Output of a DFT surrogate for materials that may not exist.

Q: What does ML-r2SCAN with hybrid band edges give for a monolayer MoS2 channel with an a-Hf0.6Mg0.4O1.16N0.29 dielectric (remark: a learned potential made the glass; this method failed a lab check)?
A: The conduction band offset (barrier for electrons) is 2.60 eV.

Q: What does ML-r2SCAN with hybrid band edges give for a 4H-SiC channel with an a-Sn0.8Zr0.2O2 dielectric (remark: a learned potential made the glass; this method failed a lab check)?
A: The conduction band offset (barrier for electrons) is -1.57 eV.

Q: What does ML-r2SCAN with hybrid band edges give for amorphous Al0.8Sc0.2O1.29N0.14 on Ge (remark: a learned potential made the glass; this method failed a lab check)?
A: The conduction band offset (barrier for electrons) is 2.71 eV.

Task: estimate the ML-r2SCAN with hybrid band edges result for a GaN channel with an a-Ta0.8Nb0.2O1.52N0.65 dielectric (remark: a learned potential made the glass; this method failed a lab check).
Answer: conduction band offset (barrier for electrons) 0.44 eV

Q: What does ML-r2SCAN with hybrid band edges give for a GaN channel with an a-P0.7La0.3O2.2 dielectric (remark: a learned potential made the glass; this method failed a lab check)?
A: The conduction band offset (barrier for electrons) is 4.23 eV.

Task: estimate the ML-r2SCAN with hybrid band edges result for a GaAs channel with an a-B2Ti2O7 dielectric (remark: a learned potential made the glass; this method failed a lab check).
Answer: conduction band offset (barrier for electrons) 1.11 eV

Task: estimate the ML-r2SCAN with hybrid band edges result for amorphous Ge0.8Ta0.2O1.3 on monolayer WS2 (remark: a learned potential made the glass; this method failed a lab check).
Answer: conduction band offset (barrier for electrons) 1.05 eV

Task: estimate the ML-r2SCAN with hybrid band edges result for an InP channel with an a-Zr0.8Si0.2O1.71N0.19 dielectric (remark: a learned potential made the glass; this method failed a lab check).
Answer: conduction band offset (barrier for electrons) 2.19 eV

Q: What does ML-r2SCAN with hybrid band edges, after melting in r2SCAN give for a SiGe channel with an a-Zn0.7Hf0.3O1.3 dielectric (remark: this method failed a lab check)?
A: The conduction band offset (barrier for electrons) is 0.47 eV.

Q: What does ML-r2SCAN with hybrid band edges give for a Ga2AsP channel with an a-Al0.6Lu0.4O1.5 dielectric (remark: a learned potential made the glass; this method failed a lab check)?
A: The conduction band offset (barrier for electrons) is 1.79 eV.

Q: What does ML-r2SCAN with hybrid band edges give for amorphous Y0.7Si0.3O1.65 on Si (remark: a learned potential made the glass; this method failed a lab check)?
A: The conduction band offset (barrier for electrons) is 2.03 eV.

Task: estimate the ML-r2SCAN with hybrid band edges result for amorphous Zr0.7Zn0.3O1.7 on Si (remark: a learned potential made the glass; this method failed a lab check).
Answer: conduction band offset (barrier for electrons) 1.13 eV

Task: estimate the ML-r2SCAN with hybrid band edges result for amorphous Hf0.6Ta0.4O2.2 on GaN (remark: a learned potential made the glass; this method failed a lab check).
Answer: conduction band offset (barrier for electrons) 1.59 eV

Task: estimate the ML-r2SCAN with hybrid band edges result for a 4H-SiC channel with an a-Ho0.6Ga0.4O1.5 dielectric (remark: a learned potential made the glass; this method failed a lab check; 4f levels left out).
Answer: conduction band offset (barrier for electrons) -0.22 eV

Q: What does ML-r2SCAN with hybrid band edges give for a Si channel with an a-Ge0.9Al0.1O1.95 dielectric (remark: a learned potential made the glass; this method failed a lab check)?
A: The conduction band offset (barrier for electrons) is 0.69 eV.

Q: What does ML-r2SCAN with hybrid band edges give for amorphous Al0.9Ho0.1O0.91N0.39 on 4H-SiC (remark: a learned potential made the glass; this method failed a lab check; 4f levels left out)?
A: The conduction band offset (barrier for electrons) is 0.59 eV.

Q: What does ML-r2SCAN with hybrid band edges give for an AlGaAs2 channel with an a-Ti0.6Sc0.4O1.8 dielectric (remark: a learned potential made the glass; this method failed a lab check)?
A: The conduction band offset (barrier for electrons) is 0.19 eV.

Task: estimate the ML-r2SCAN with hybrid band edges result for a 4H-SiC channel with an a-B0.7Hf0.3O1.65 dielectric (remark: a learned potential made the glass; this method failed a lab check).
Answer: conduction band offset (barrier for electrons) 2.13 eV

Q: What does ML-r2SCAN with hybrid band edges give for an InP channel with an a-Mg0.6Ir0.4O1.4 dielectric (remark: a learned potential made the glass; this method failed a lab check)?
A: The conduction band offset (barrier for electrons) is 1.87 eV.

Q: What does ML-r2SCAN with hybrid band edges give for a GaN channel with an a-Er0.7Hf0.3O1.65 dielectric (remark: a learned potential made the glass; this method failed a lab check; 4f levels left out)?
A: The conduction band offset (barrier for electrons) is 1.56 eV.

Task: estimate the ML-r2SCAN with hybrid band edges result for a GaN channel with an a-Zr0.7Nb0.3O2.15 dielectric (remark: a learned potential made the glass; this method failed a lab check).
Answer: conduction band offset (barrier for electrons) 0.98 eV

Task: estimate the ML-r2SCAN with hybrid band edges result for an InAs channel with an a-Nb0.9Ge0.1O2.1N0.23 dielectric (remark: a learned potential made the glass; this method failed a lab check).
Answer: conduction band offset (barrier for electrons) 1.89 eV

Q: What does ML-r2SCAN with hybrid band edges give for a 4H-SiC channel with an a-Lu0.7Be0.3O1.35 dielectric (remark: a learned potential made the glass; this method failed a lab check)?
A: The conduction band offset (barrier for electrons) is 0.45 eV.

Task: estimate the ML-r2SCAN with hybrid band edges result for a GaSb channel with an a-Al0.5Er0.5O1.09N0.27 dielectric (remark: a learned potential made the glass; this method failed a lab check; 4f levels left out).
Answer: conduction band offset (barrier for electrons) 2.07 eV

Task: estimate the ML-r2SCAN with hybrid band edges result for amorphous Sn0.9Ti0.1O1.71N0.19 on 4H-SiC (remark: a learned potential made the glass; this method failed a lab check).
Answer: conduction band offset (barrier for electrons) -1.73 eV

Task: estimate the ML-r2SCAN with hybrid band edges result for a 4H-SiC channel with an a-NdAlO3 dielectric (remark: a learned potential made the glass; this method failed a lab check; 4f levels left out).
Answer: conduction band offset (barrier for electrons) 0.67 eV

Q: What does ML-r2SCAN with hybrid band edges give for amorphous Y0.5Ti0.5O1.5N0.17 on 4H-SiC (remark: a learned potential made the glass; this method failed a lab check)?
A: The conduction band offset (barrier for electrons) is -0.38 eV.

Task: estimate the ML-r2SCAN with hybrid band edges result for a 4H-SiC channel with an a-Er0.7Mg0.3O1.16N0.13 dielectric (remark: a learned potential made the glass; this method failed a lab check; 4f levels left out).
Answer: conduction band offset (barrier for electrons) -0.09 eV

Task: estimate the ML-r2SCAN with hybrid band edges result for a GaN channel with an a-Ba0.8B0.2O1.1 dielectric (remark: a learned potential made the glass; this method failed a lab check).
Answer: conduction band offset (barrier for electrons) 1.09 eV

Task: estimate the ML-r2SCAN with hybrid band edges result for a monolayer WS2 channel with an a-Ga0.9Ta0.1O1.6 dielectric (remark: a learned potential made the glass; this method failed a lab check).
Answer: conduction band offset (barrier for electrons) 0.01 eV

Task: estimate the ML-r2SCAN with hybrid band edges result for a Ge channel with an a-Zr0.9Ti0.1O1.22N0.52 dielectric (remark: a learned potential made the glass; this method failed a lab check).
Answer: conduction band offset (barrier for electrons) 1.31 eV

Task: estimate the ML-r2SCAN with hybrid band edges result for an InAs channel with an a-Y0.8Al0.2O1.5 dielectric (remark: a learned potential made the glass; this method failed a lab check).
Answer: conduction band offset (barrier for electrons) 3.33 eV